Estimated by a model fitted to DFT

1. SrV2O6 (100) (Pnma)/Bi2GeTe4 (0001) (R-3m) interface: estimated r2SCAN+rVV10 ideal work of separation (W_sep) 0.25 J/m²
2. Fm-3m Pb(100) on Fm-3m VH2(111): estimated r2SCAN+rVV10 ideal work of separation (W_sep) 1 J/m²
3. TiRu (110) (Pm-3m)/CdSe (111)A (F-43m) interface: estimated r2SCAN+rVV10 (remark: this method failed a lab check: work of separation) ideal work of separation (W_sep) 1.85 J/m²
4. R-3m PtCoO2(0001) on P-31m Ta2N(11-2-1): estimated r2SCAN+rVV10 ideal work of separation (W_sep) 6.63 J/m²
5. Ti5Al2C3 (0001) (R-3m)/Al (111) (Fm-3m) interface: estimated r2SCAN+rVV10 ideal work of separation (W_sep) 3.49 J/m²
6. CuZn (110) deposited on tungsten carbide-structured MoC (10−10): estimated r2SCAN+rVV10 (remark: this method has passed no lab check, and failed one on pairs that react) separation work 3.24 J/m²
7. WSe2 (0001) (P6_3/mmc)/CaMg2As2 (0001) (P-3m1) interface: estimated r2SCAN+rVV10 ideal work of separation (W_sep) 0.39 J/m²
8. Ti2GaC (0001) (P6_3/mmc)/SrSb2O6 (11-20) (P-31m) interface: estimated r2SCAN+rVV10 (remark: this method failed a lab check: work of separation) ideal work of separation (W_sep) 5.2 J/m²
9. Pm-3n Nb3Pt(110) on Pm-3m LiTl(110): estimated r2SCAN+rVV10 ideal work of separation (W_sep) 2.46 J/m²
10. TiSi2 (001) (Fddd)/SnSe (100) (Pnma) interface: estimated r2SCAN+rVV10 (remark: this method failed a lab check: work of separation) ideal work of separation (W_sep) 0.96 J/m²
11. Ca2AsI (10-14) (R-3m)/ZrS3 (001) (P2_1/m) interface: estimated r2SCAN+rVV10 ideal work of separation (W_sep) 0.41 J/m²
12. In (101) (I4/mmm)/SrPd5 (11-21) (P6/mmm) interface: estimated r2SCAN+rVV10 ideal work of separation (W_sep) 2.72 J/m²
13. Pnma PtGe(001) on C2/m Al2O3(100): estimated r2SCAN+rVV10 (remark: this method failed a lab check: work of separation) ideal work of separation (W_sep) 0.4 J/m²
14. Ti2N (111) (P4_2/mnm)/Ca (111) (Fm-3m) interface: estimated r2SCAN+rVV10 ideal work of separation (W_sep) 1.9 J/m²
15. ZrNi3 (10-10) (P6_3/mmc)/In4Se3 (100) (Pnnm) interface: estimated r2SCAN+rVV10 (remark: this method failed a lab check: work of separation) ideal work of separation (W_sep) 2.47 J/m²
16. RbPrSe2 (0001) (R-3m)/InN (10-10) (P6_3mc) interface: estimated r2SCAN+rVV10 ideal work of separation (W_sep) 0.54 J/m²
17. PtS (101) (P4_2/mmc)/RbAlF4 (001) (P4/mbm) interface: estimated r2SCAN+rVV10 ideal work of separation (W_sep) 0.14 J/m²
18. SrF2 (110) (Fm-3m)/KN3 (112) (I4/mcm) interface: estimated r2SCAN+rVV10 ideal work of separation (W_sep) 0.61 J/m²
19. NdPt2 (110) (Fd-3m)/CdTe (110) (F-43m) interface: estimated r2SCAN+rVV10 (remark: this method failed a lab check: work of separation) ideal work of separation (W_sep) 1.4 J/m²
20. MgCO3 (10-14) (R-3c)/MgTe (10-10) (P6_3mc) interface: estimated r2SCAN+rVV10 ideal work of separation (W_sep) 0.63 J/m²
21. NbP (101) (I4_1md)/Al4C3 (0001) (R-3m) interface: estimated r2SCAN+rVV10 (remark: this method failed a lab check: work of separation) ideal work of separation (W_sep) 1.32 J/m²
22. Ta (110) (Im-3m)/Nb5Te4 (110) (I4/m) interface: estimated r2SCAN+rVV10 ideal work of separation (W_sep) 2.3 J/m²
23. P4132 Mo3Al2C(110) on Immm Ti3B4(001): estimated r2SCAN+rVV10 ideal work of separation (W_sep) 3.8 J/m²
24. TiRu (110) (Pm-3m)/K2Pt (110) (Fm-3m) interface: estimated r2SCAN+rVV10 (remark: this method failed a lab check: work of separation) ideal work of separation (W_sep) 1.8 J/m²